# Surrogate-model predictions for materials that may not exist

## Mo2N(001) deposited on AlInAs2(100) [zincblende (110)]
ML-r2SCAN+rVV10 with HSE06 band edges results
remark: this method failed a lab check
electron injection barrier: 0.66 eV

## trigonal sodium silver lead chloride (NaAgPbCl6) in P-31c
ML-r2SCAN+rVV10 results
predicted bandgap energy: 0.60 eV

## HfMo2/ZnTe(001) interface
ML-DFT-r2SCAN results
interfacial energy γ: 0.80 J m⁻²

## stack with a mixed oxide of dysprosium (50%) and vanadium (50%) between amorphous SiO2 and amorphous HfO2
ML-DFT-r2SCAN results
remark: a learned potential made the glass; this method failed a lab check; the HfO2 is largely crystalline
ΔVT: -0.222 V

## GaAs/CdMgS (Cd fraction 0.0625) heterostructure, strained to GaAs (001)
ML-HSE06 + spin-orbit coupling results
remark: this method failed a lab check
valence band offset of the first layer with respect to the second layer: 2.42 eV

## AlNbMoO7 in C2/m
ML-r2SCAN+rVV10 results
modulus of elasticity in shear: 56 GPa

## hexagonal Nb3ZnAg8Rh intermetallic in P-6m2
ML-DFT-r2SCAN results
bulk modulus K: 133 GPa

## tetragonal Zr2NiAl8 intermetallic in P4/mmm
ML-DFT-r2SCAN results
enthalpy of formation: -0.50 eV atom⁻¹